Approximate values from a learned model (not calculations):

crystal, symmetry, case, functional, remark, result
tetragonal In2RhCoPt2Ga2, "P-4m2, no. 115", -, ML-r2SCAN meta-GGA, -, bulk elastic modulus 167 GPa
monoclinic V2O4(OH), "C2/m, no. 12", -, ML-r2SCAN meta-GGA, -, rigidity modulus 42.8 GPa
Al7In7P8S9, P21, (100) surface, ML-r2SCAN meta-GGA, -, surface formation energy 0.63 J m-2
tetragonal Cr3Ge(110) slab, "I-4, no. 82", -, ML-r2SCAN meta-GGA, -, surface formation energy 1.46 J m-2
monoclinic Si3B22C4, "Cm, no. 8", "neutral B vacancy (VB), B-rich growth conditions", ML-r2SCAN meta-GGA, -, formation enthalpy 3.07 eV
two-layer TaS4Bi slab, -, -, ML-r²SCAN+rVV10, this method failed a lab check, reversible work of separation per unit interface area 0.283 J m-2
orthorhombic YCuHfS4, "Imma, no. 74", "substitutional Mn on the Cu site (MnCu), under the most favorable growth conditions for the defect", ML-r²SCAN+rVV10 with HSE06 band edges, further charges may be stable, E_form (EF at midgap) -0.46 eV
amorphous Ba2Y2O5/silicon, -, -, ML-r²SCAN with hybrid band edges, a learned potential made the glass; this method failed a lab check, "conduction band offset (CBO, the insulator relative to the semiconductor) 1.19 eV"
monoclinic SmAl3Co2Se4S4O28, "P2_1/c, no. 14", -, ML-r²SCAN+U, -, hole eff. mass 21.7 m0
monoclinic La6Mg8Pd3RhAu3, "P2/m, no. 10", -, ML-r2SCAN meta-GGA, -, ħω_p 3.00 eV
Rb2PtO2, Cm, -, ML-r²SCANh, -, formation enthalpy -1.16 eV per atom
monoclinic H4ZnSeO2(100) slab, "P2_1, no. 4", -, ML-r2SCAN meta-GGA, -, E_vac − E_VBM 5.90 eV
amorphous Cu61Ti39 oxide, -, -, ML-r²SCAN+rVV10, a learned potential made the glass, ρ 4.91 g/cm^3
ZnB3As3Se, R3m, -, ML-r2SCAN meta-GGA, -, r2SCAN high-frequency relative permittivity 9.6
monoclinic Cu2Al2TeS3, "C2, no. 5", substitutional P on the S site (PS), "an ML model of the study of a defect (r²SCAN, against HSE06's band edges)", further charges may be stable, defect formation enthalpy at mid-gap EF under the growth conditions most favourable to the defect 0.66 eV
dititanium nitride (110) with a palladium(111) overlayer, -, -, ML-r²SCAN+rVV10, this method failed a lab check, interfacial cleavage energy 4.38 J m-2